Estimates, from a fitted model

For each compound: ML-estimated Debye temperature [K]; ML-estimated thermal conductivity [W/(m K)]; ML-estimated highest zone-centre phonon frequency [meV]; ML-estimated energy of formation [eV per atom]
LaYPd intermetallic | 170 4.4 19.1 -0.64
Sc0.3Ti0.7 intermetallic | 370 13 31.3 -0.05
KAgS (potassium silver sulfide) | 220 1.1 28.2 -0.79
ZrNbEu intermetallic | 180 10 23.8 -0.01
Sm2GeSe5 (space group Pbam) | 240 0.9 31.2 -1.46
Cr3AlC2 (chromium aluminum carbide) | 630 12 82.3 -0.18
ZrCoSi (zirconium cobalt silicide) | 450 8 49.7 -0.89
CaNi0.093Cu1.767P2 | 350 17 47.1 -0.68
Y2Zr2O7 (space group Fd-3m) | 580 2.2 97.1 -3.84
ZrTaSn (space group Im-3m) | 240 13 29.6 -0.47
Nd26In9Ni8 | 190 2.4 20.6 -0.43
BrHg3 | 87 3.9 16.3 -0.27
SrFeGe2 (strontium iron germanide) (space group Cmcm) | 290 2.2 33.9 -0.42
Lu0.84Sc0.16MnSi | 350 3.2 45.3 -0.63
Y0.2Bi0.8H3 (yttrium bismuth hydride) (space group Fm-3m) | 180 2.1 266 0.09
ScMoTbRu intermetallic | 260 22 34.9 -0.26